amorphous Ga83Ge17 oxide was studied in ML-r2SCAN with HSE06's shift (remark: a learned potential made the glass; this method failed a lab check), where its estimated Tauc gap equals 3.4 eV. Within ML-r2SCAN with HSE06's shift, amorphous Ge53S30Te17 (remark: a learned potential made the glass; this method failed a lab check) is found to have an estimated Tauc gap of 0.5 eV.